A fitted model's guesses.

When the Y5ZnSb4(301) surface in I4/m, No. 87 is calculated with an ML model of the study of adsorption in HSE06+D4 (starting from r²SCAN+rVV10's structures), the S adsorption energy (HSE06+D4) is -2.55 eV.
We ran an ML model of the study of adsorption in HSE06 (starting from r²SCAN's structures) on the CsTl3Rh9O18(11-20) surface in P3m1, No. 156 and found that its ΔE_F* (HSE06) is -0.25 eV.
We ran ML-r2SCAN meta-GGA on the Th2Pd2In(201) surface in P4/mbm, No. 127 and found that its DFT-r2SCAN adsorption energy of atomic hydrogen is -0.66 eV.
We ran ML-r2SCAN meta-GGA on the (10-12) surface of La2Co2Te in P63/mmc and found that its DFT-r2SCAN adsorption energy of atomic hydrogen is -0.78 eV.
We ran an ML model of the study of adsorption in HSE06 (starting from r²SCAN's structures) on the (111) surface of ScMn2C2 in Fddd and found that its ΔE_H* (HSE06) is -0.86 eV.
We ran an ML model of the study of adsorption in HSE06 (starting from r²SCAN's structures) on the Pt3In(111) surface in Pm-3m, No. 221 and found that its ΔE_O* (HSE06) is 1.49 eV.
When the SiN2S3O14(10-10) surface in P321, No. 150 is calculated with an ML model of the study of adsorption in HSE06+D4 (starting from r²SCAN's structures), the H adsorption energy (HSE06+D4) is -0.67 eV.
When the Yb3IrC4(001) surface in C2/m, No. 12 is calculated with ML-RPBE, the RPBE adsorption energy of H is -0.41 eV.
When the Zr5Si4(112) surface in Pnma, No. 62 is calculated with an ML model of the study of adsorption in HSE06 (starting from r²SCAN's structures), the ΔE_S* (HSE06) is -3.40 eV.
We ran ML-r2SCAN meta-GGA on the Gd2Zr5Ir2Pd2(01-11) surface in P3m1, No. 156 and found that its DFT-r2SCAN adsorption energy of atomic hydrogen is -1.07 eV.
We ran an ML model of the study of adsorption in HSE06 (starting from r²SCAN's structures) on the (110) surface of ReSiB in I4mm and found that its ΔE_H* (HSE06) is -0.64 eV.
We ran ML-RPBE on the ordered Mg0.5Zn0.5Ag(100) surface in Fm-3m, No. 225 and found that its OOH adsorption energy using the revised PBE functional of Hammer, Hansen and Nørskov is 2.78 eV.
When the NbPdS2(11-20) surface in P63/mmc, No. 194 is calculated with ML-RPBE, the OH adsorption energy using the revised PBE functional of Hammer, Hansen and Nørskov is -0.70 eV.
When the Zr3GeC2(10-10) surface in P63/mmc, No. 194 is calculated with ML-RPBE, the RPBE adsorption energy of C is 2.22 eV.
When the (310) surface of YGa3N4 in Cmc21 is calculated with an ML model of the study of adsorption in HSE06 (starting from r²SCAN+rVV10's structures), the CO adsorption energy (HSE06) is -1.27 eV.
We ran ML-RPBE on the Hf2ZrO6(11-1) surface in C2/c, No. 15 and found that its RPBE adsorption energy of H is 1.29 eV.
We ran ML-RPBE on the (110) surface of BaPd4Ga2 in P42/mnm and found that its RPBE adsorption energy of H is -0.34 eV.
We ran ML-BEEF-vdW, on RPBE's structures on the (110) surface of CoNiPd2 in Fm-3m and found that its energy of adsorption Ead of hydrogen at the BEEF-vdW level is -0.32 eV.
When the defect chalcopyrite zinc indium telluride(001) surface is calculated with ML-RPBE, the RPBE adsorption energy of H is 0.72 eV.
When the LaNiRh4Sn2(01-18) surface in R-3m, No. 166 is calculated with ML-RPBE, the RPBE adsorption energy of O is -0.49 eV.
When the Pt3Ca2Au4(0001) surface in P-3m1, No. 164 is calculated with an ML model of the study of adsorption in HSE06+D4 (starting from r²SCAN+rVV10's structures), the O adsorption energy (HSE06+D4) is 2.58 eV.
When the Re2RuP3(010) surface in Pnma, No. 62 is calculated with ML-RPBE, the CO adsorption energy using the revised PBE functional of Hammer, Hansen and Nørskov is -1.45 eV.
We ran an ML model of the study of adsorption in HSE06 (starting from r²SCAN's structures) on the (10-1) face of HfO(CO3) in P21/c, No. 14 and found that its OH adsorption energy (HSE06) is 2.17 eV.
When the Y3Pt4Zn(114) surface in I4/mmm, No. 139 is calculated with an ML model of the study of adsorption in HSE06 (starting from r²SCAN's structures), the ΔE_H* (HSE06) is -0.53 eV.
When the LaRhSi2(01-12) surface in R-3m, No. 166 is calculated with ML-RPBE, the RPBE adsorption energy of S is -1.92 eV.
We ran ML-RPBE on the Y2Si3O3N4(001) surface in P-421m, No. 113 and found that its RPBE adsorption energy of S is -0.90 eV.
When the Pt4Cu3(0001) surface in R-3m, No. 166 is calculated with ML-RPBE, the OH adsorption energy using the revised PBE functional of Hammer, Hansen and Nørskov is 1.08 eV.
We ran ML-BEEF-vdW, on RPBE's structures on the NbAs3C2(010) surface in Cmcm, No. 63 and found that its energy of adsorption Ead of oxygen at the BEEF-vdW level is 1.08 eV.
When the La3ScSi2(601) surface in Immm, No. 71 is calculated with an ML model of the study of adsorption in HSE06 (starting from r²SCAN's structures), the ΔE_N* (HSE06) is -2.73 eV.
When the (102) surface of Cs3BiSe4 in I-42m is calculated with an ML model of the study of adsorption in HSE06 (starting from r²SCAN's structures), the CO adsorption energy (HSE06) is -0.18 eV.
We ran an ML model of the study of adsorption in HSE06+D4 (starting from r²SCAN's structures) on the LuRu2(310) surface in Fd-3m, No. 227 and found that its N adsorption energy (HSE06+D4) is -1.84 eV.
We ran ML-RPBE on the Ni6HfSb(102) surface in P4/mmm, No. 123 and found that its RPBE adsorption energy of H is -0.76 eV.